Estimates for ideal, clean interfaces

| Formula | Method | Ideal work of separation (W_sep) [J/m²] |
|---|---|---|
| Fm-3m Co2FeAl(100) on P-6m2 ZrTe(11-20) | estimated r²SCAN+rVV10 | 2.8 |
| F-43m CdSe(110) on Fm-3m Mg2Ge(110) | estimated r²SCAN+rVV10 | 1.4 |